Machine-learning estimates, not calculations

Fm-3m Ni(100) on Pnma SrY2O4(001); ML-predicted r²SCAN+rVV10 (remark: this method failed a lab check: work of separation); work of separation: 1.59 J/m²
Cr3Si(111)/Ir(100) junction; ML-predicted r²SCAN+rVV10; work of separation: 5.93 J/m²
Pm-3m VTc(110) on Pnma Na2S5(011); ML-predicted r²SCAN+rVV10 (remark: this method failed a lab check: work of separation); work of separation: 2.77 J/m²
WC(11-20)/LuMg(100) junction; ML-predicted r²SCAN+rVV10; work of separation: 3.73 J/m²
Pm-3m SrHg(100) on Cmcm DyCl3(021); ML-predicted r²SCAN+rVV10 (remark: this method failed a lab check: work of separation); work of separation: 1.33 J/m²
Ti(10-10)/Cr3C2(001) junction; ML-predicted r²SCAN+rVV10; work of separation: 4.9 J/m²
film of Cr(110) on Sc-ended aluminium diboride-structured ScB2(11−21); ML-predicted r²SCAN+rVV10 (remark: this method has passed no lab check, and failed one on pairs that react); work of separation: 2.7 J/m²
Ta(110)/NdHg(110) junction; ML-predicted r²SCAN+rVV10; work of separation: 2.78 J/m²
Pb(001) on N-ended TaN(10−12) (tungsten carbide structure); ML-predicted r²SCAN+rVV10 (remark: this method has passed no lab check, and failed one on pairs that react); work of separation: 0.89 J/m²
LiZn(100)/LaRh(001) junction; ML-predicted r²SCAN+rVV10; work of separation: 1.74 J/m²
TaB2(10-11)/LiF(100) junction; ML-predicted r²SCAN+rVV10 (remark: this method failed a lab check: work of separation); work of separation: 0.65 J/m²
Zn(0001) on LiYF4(101) (scheelite structure); ML-predicted r²SCAN+rVV10 (remark: this method failed a lab check: a work of adhesion's change between two substrates); work of separation: 0.3 J/m²